Output of a DFT surrogate for known or invented materials:

[ML-r2SCAN] Ga2NiSc (space group Cmcm, No. 63), Ga–Ni antisite pair, charge: 0: formation energy of a pair of neighbouring anti-site defects = 1.22 eV
[ML-r2SCAN] Ga3W (space group I4/mmm, No. 139), Ga–W antisite pair, charge: 0: formation energy of a pair of neighbouring anti-site defects = 2.43 eV
[ML-r2SCAN] NbHfSc14 (space group Amm2, No. 38), Nb–Sc antisite pair, charge: 0: formation energy of a pair of neighbouring anti-site defects = 0.20 eV
[ML-r2SCAN] VAs (space group Cmcm), As and V on each other's sites, charge: 0: formation energy of a pair of neighbouring anti-site defects = 6.10 eV
[ML-r2SCAN] Pa3Zr3Th2C8 (space group Immm, No. 71), C–Pa antisite pair, charge: 0: formation energy of a pair of neighbouring anti-site defects = 9.04 eV
[ML-r2SCAN] TaAlO4 (space group P2/c, No. 13), Al–Ta antisite pair, charge: 0: formation energy of a pair of neighbouring anti-site defects = 1.53 eV
[ML-r2SCAN] Mg3Sb4O6F6 (space group I-43m, No. 217), Sb–Mg antisite pair, charge: 0: formation energy of a pair of neighbouring anti-site defects = 2.52 eV
[ML-r2SCAN] W6LaN9 (space group P-62m, No. 189), La–N antisite pair, charge: 0: formation energy of a pair of neighbouring anti-site defects = 9.87 eV
[ML-r2SCAN] SnBaO3 (space group Pm-3m, No. 221), Ba–Sn antisite pair, charge: 0: formation energy of a pair of neighbouring anti-site defects = 7.66 eV
[ML-r2SCAN] C7H12O2 (space group P2_1, No. 4), C–H antisite pair, charge: 0: formation energy of a pair of neighbouring anti-site defects = 1.42 eV
[ML-r²SCAN+rVV10] MnTe2S4 (space group C2/m), Mn and Te on each other's sites, charge: 0: formation energy of a pair of neighbouring anti-site defects = 0.45 eV
[ML-r2SCAN] WC (space group P-6m2, No. 187), C–W antisite pair, charge: 0: formation energy of a pair of neighbouring anti-site defects = 14.83 eV
[ML-r2SCAN] NiSm2BaO5 (space group Immm, No. 71), Ba–Sm antisite pair, charge: 0: formation energy of a pair of neighbouring anti-site defects = 1.91 eV
[ML-r2SCAN] Fe5Ge3B (space group P6_3/mcm, No. 193), B–Ge antisite pair, charge: 0: formation energy of a pair of neighbouring anti-site defects = 1.89 eV
[ML-r2SCAN] Fe2MoB4 (space group Immm, No. 71), Fe–Mo antisite pair, charge: 0: formation energy of a pair of neighbouring anti-site defects = 1.51 eV
[ML-r²SCAN+rVV10] YbY2 (space group Cmcm), Y and Yb on each other's sites, charge: 0: formation energy of a pair of neighbouring anti-site defects = 0.27 eV
[ML-r2SCAN] IrCo2Cr (space group Cmcm, No. 63), Ir–Cr antisite pair, charge: 0: formation energy of a pair of neighbouring anti-site defects = 0.53 eV
[ML-r2SCAN] CuIrGe4 (space group I4/mcm, No. 140), Ir–Cu antisite pair, charge: 0: formation energy of a pair of neighbouring anti-site defects = 1.00 eV
[ML-r2SCAN] AgBa2Ge3 (space group Fmmm, No. 69), Ag–Ge antisite pair, charge: 0: formation energy of a pair of neighbouring anti-site defects = 0.67 eV
[ML-r2SCAN] Sm4RhCu3 (space group Pmm2), Cu and Rh on each other's sites, charge: 0: formation energy of a pair of neighbouring anti-site defects = 0.10 eV
[ML-r2SCAN] CaSO4 (space group P2_1/c, No. 14), S–Ca antisite pair, charge: 0: formation energy of a pair of neighbouring anti-site defects = 6.53 eV
[ML-r2SCAN] VY3B7 (space group Cmcm, No. 63), Y–V antisite pair, charge: 0: formation energy of a pair of neighbouring anti-site defects = 3.49 eV
[ML-r²SCAN+rVV10] ScYS (space group P3m1, No. 156), Sc–Y antisite pair, charge: 0: formation energy of a pair of neighbouring anti-site defects = 0.26 eV
[ML-r2SCAN] Ga3Ag2Ir (space group Cmmm, No. 65), Ag–Ir antisite pair, charge: 0: formation energy of a pair of neighbouring anti-site defects = 0.15 eV
[ML-r2SCAN] V6Zr2Sb9 (space group P4/nmm, No. 129), V–Sb antisite pair, charge: 0: formation energy of a pair of neighbouring anti-site defects = 2.84 eV
[ML-r2SCAN] CoNb6Se2 (space group P-62m, No. 189), Se–Nb antisite pair, charge: 0: formation energy of a pair of neighbouring anti-site defects = 2.35 eV
[ML-r2SCAN] SnCo4Mg (space group F-43m, No. 216), Co–Sn antisite pair, charge: 0: formation energy of a pair of neighbouring anti-site defects = 0.58 eV
[ML-r2SCAN] Sc4CS (space group P2/m, No. 10), C–S antisite pair, charge: 0: formation energy of a pair of neighbouring anti-site defects = 0.31 eV
[ML-r2SCAN] MoAl5GaBa4O16 (space group I-4m2, No. 119), Ga–Ba antisite pair, charge: 0: formation energy of a pair of neighbouring anti-site defects = 3.57 eV
[ML-r2SCAN] Ca2Rh5B4 (space group Fmmm), B and Rh on each other's sites, charge: 0: formation energy of a pair of neighbouring anti-site defects = 2.42 eV
[ML-r2SCAN] Ta3Zr2YC6 (space group C2/m, No. 12), C–Ta antisite pair, charge: 0: formation energy of a pair of neighbouring anti-site defects = 12.33 eV
[ML-r²SCAN+rVV10] Cu2SiSeS2 (space group Imm2, No. 44), Si–Se antisite pair, charge: 0: formation energy of a pair of neighbouring anti-site defects = 2.82 eV